Surrogate-model predictions for materials that may not exist (not simulated directly):

We ran ML-r2SCAN+D3 on amorphous S38Ge27Se35 (remark: a learned potential made the glass) and found that its energy of formation per atom is -0.19 eV per atom. We ran ML-r2SCAN+D3 on amorphous Se60Te29Sb8Si3 (remark: a learned potential made the glass) and found that its energy of formation per atom is 0.01 eV per atom. We ran ML-r2SCAN+D3 on amorphous Te57As23Sb20 (remark: a learned potential made the glass) and found that its energy of formation per atom is 0.07 eV per atom. When amorphous Si0.55Sr0.41Mg0.04O0.93N0.42 is calculated with ML-DFT (r2SCAN) (remark: a learned potential made the glass), the energy of formation per atom is -2.51 eV per atom. When amorphous Ga26Si13Se37S24 is calculated with ML-r2SCAN+D3 (remark: a learned potential made the glass), the energy of formation per atom is -0.57 eV per atom. When amorphous Te55Ge35Sb10 is calculated with ML-r2SCAN+D3 (remark: a learned potential made the glass), the energy of formation per atom is 0.04 eV per atom. When amorphous Si93Mg7 oxide is calculated with ML-DFT (r2SCAN) (remark: a learned potential made the glass), the energy of formation per atom is -2.91 eV per atom. We ran ML-r2SCAN+D3 on amorphous Sb25As19Se27Te29 (remark: a learned potential made the glass) and found that its energy of formation per atom is -0.02 eV per atom. When amorphous SiO2-MgO (molar ratio 73:27) is calculated with ML-DFT (r2SCAN) (remark: a learned potential made the glass), the energy of formation per atom is -2.91 eV per atom. When amorphous S73Sb13As10Ge4 is calculated with ML-r2SCAN+D3 (remark: a learned potential made the glass), the energy of formation per atom is -0.07 eV per atom. We ran ML-r2SCAN+D3 on amorphous Se39As38Sb10Te7Si6 (remark: a learned potential made the glass) and found that its energy of formation per atom is -0.05 eV per atom. We ran ML-r2SCAN+D3 on amorphous As15Ge8Te42S35 (remark: a learned potential made the glass) and found that its energy of formation per atom is -0.02 eV per atom. We ran ML-r2SCAN+D3 on amorphous Se32Te23Si19S17Ga9 (remark: a learned potential made the glass) and found that its energy of formation per atom is -0.33 eV per atom. When amorphous Se44As37Te19 is calculated with ML-r2SCAN+D3 (remark: a learned potential made the glass), the energy of formation per atom is 0.02 eV per atom. We ran ML-r2SCAN+D3 on amorphous Te57As34S5Ge4 (remark: a learned potential made the glass) and found that its energy of formation per atom is 0.10 eV per atom. We ran ML-DFT (r2SCAN) on amorphous Y60Sr27Se13 oxide (remark: a learned potential made the glass) and found that its energy of formation per atom is -3.21 eV per atom. We ran ML-DFT (r2SCAN) on amorphous Si0.59Y0.36Ti0.05O1.44N0.25 (remark: a learned potential made the glass) and found that its energy of formation per atom is -2.95 eV per atom. When amorphous La2O3-SiO2-SrO (molar ratio 28.2:56.4:15.4) is calculated with ML-DFT (r2SCAN) (remark: a learned potential made the glass), the energy of formation per atom is -3.38 eV per atom. We ran ML-DFT (r2SCAN) on amorphous Si0.56Al0.29Sr0.15O1.35N0.24 (remark: a learned potential made the glass) and found that its energy of formation per atom is -2.75 eV per atom. We ran ML-DFT (r2SCAN) on amorphous Al0.6Si0.26Sc0.14O1.19N0.3 (remark: a learned potential made the glass) and found that its energy of formation per atom is -2.73 eV per atom. When amorphous Si0.62Ta0.29Al0.09O1.25N0.56 is calculated with ML-DFT (r2SCAN) (remark: a learned potential made the glass), the energy of formation per atom is -2.25 eV per atom. We ran ML-r2SCAN+D3 on amorphous As12Sb8Te44Se36 (remark: a learned potential made the glass) and found that its energy of formation per atom is 0.04 eV per atom. We ran ML-r2SCAN+D3 on amorphous Ge35As13Si12Ca28S12 (remark: a learned potential made the glass) and found that its energy of formation per atom is -0.83 eV per atom. When amorphous Si76Y16Al8 oxynitride with 23% N is calculated with ML-DFT (r2SCAN) (remark: a learned potential made the glass), the energy of formation per atom is -2.57 eV per atom. We ran ML-DFT (r2SCAN) on amorphous SiO2-Ta2O5-SrO-TiO2 (molar ratio 43.6:21.2:27.9:7.3) (remark: a learned potential made the glass) and found that its energy of formation per atom is -3.07 eV per atom. We ran ML-DFT (r2SCAN) on amorphous Y2O3-SiO2-MgO (molar ratio 27.4:39.5:33.1) (remark: a learned potential made the glass) and found that its energy of formation per atom is -3.33 eV per atom. When SrAlSiO$_x$N$_y$ glass (Sr:Al:Si = 59:23:18, O:N = 69:31) is calculated with ML-DFT (r2SCAN) (remark: a learned potential made the glass), the energy of formation per atom is -2.42 eV per atom. When amorphous Si0.46La0.33Mg0.21O0.92N0.47 is calculated with ML-DFT (r2SCAN) (remark: a learned potential made the glass), the energy of formation per atom is -2.54 eV per atom. We ran ML-DFT (r2SCAN) on amorphous Al2O3-SiO2-Sc2O3 (molar ratio 38.1:41.3:20.6) (remark: a learned potential made the glass) and found that its energy of formation per atom is -3.21 eV per atom. When amorphous Te53Ge26As21 is calculated with ML-r2SCAN+D3 (remark: a learned potential made the glass), the energy of formation per atom is 0.09 eV per atom. We ran ML-r2SCAN+D3 on amorphous Te77Sb10Si7Ge6 (remark: a learned potential made the glass) and found that its energy of formation per atom is 0.06 eV per atom. When amorphous Te53Sb34Se7S6 is calculated with ML-r2SCAN+D3 (remark: a learned potential made the glass), the energy of formation per atom is -0.03 eV per atom.